InP/MgSe grown on InP(001) by ML-HSE06+SOC (remark: this method failed a lab check) -> hole barrier from the first layer into the second 1.35 eV
Ni5SnAs (P4/mmm), (112) surface by ML-r2SCAN -> adsorption energy of N by r2SCAN -0.16 eV
crystalline Cd₃Zr electrode on a-HfO₂, with 4.5 interfacial O atoms per nm² by ML-r2SCAN (remark: a learned potential made the glass; this method failed a lab check) -> effective work function 4.04 eV
Mg₂Pd₃Sb₂ (112̄0) (R3m) by ML-r2SCAN -> work function 4.39 eV
SrHfO₃/LaY₀.₂₅Sc₀.₇₅O₃ grown on KTaO₃(001) by an ML model of a dielectric-dependent hybrid+SOC (remark: this method failed a lab check) -> hole barrier from the first layer into the second -0.57 eV
HgBaBiOsO₆ (0 0 1) (Cm) by ML-r2SCAN -> surface energy 0.53 J/m²
ordered RuGa₀.₅Al₀.₅ (1 1 1) (Fm3̄m) by ML-r2SCAN+rVV10 -> work function 4.66 eV
RbPd₂Sb₂ (C2/m) by ML-r2SCAN+rVV10 -> formation energy -0.50 eV per atom
CoZn15Sn16Sb16As16 (P1) by ML-r2SCAN+rVV10 -> predicted band gap 0.08 eV
MgAuZn₂ (I4/mmm), neutral vacancy on the Zn sublattice, Zn-rich by ML-r2SCAN -> formation energy -0.08 eV
amorphous Zn58Si31W11 oxide by ML-r2SCAN (remark: a learned potential made the glass) -> static dielectric constant 9.3
C2H6N2O (P212121), (100) surface, from the bulk band edges by ML-r2SCAN -> ionization energy 5.80 eV
La₃RuAl₃ (Pnma), Ru–Al exchange defect, charge: 0 by ML-r2SCAN -> energy to exchange two nearby atoms 1.04 eV
P (R3̄m), zinc dissolved at low concentration by ML-r2SCAN+rVV10 -> heat of solution from its element 0.53 eV
glassy 68.1Al₂O₃-13.4SiO₂-10.1TiO₂-8.4MgO (mol%) by ML-r2SCAN (remark: a learned potential made the glass) -> formation energy -3.09 eV/atom
Ni₃Be electrode on a-HfO₂, with 2 interfacial O atoms per nm² by ML-r2SCAN (remark: a learned potential made the glass; this method failed a lab check) -> effective work function 4.52 eV